Values estimated by a neural network for known or invented materials (not first-principles results).

Formula; Theory; Contact potential [eV]
MoB (001) on HfSi₂ (010); ML-r2SCAN+rVV10; 0.31